Q: What does ML-DFT (r2SCAN) give for trigonal Ca4La12SiSn3Au12 in No. 164?
A: The vm is 1.79 km/s.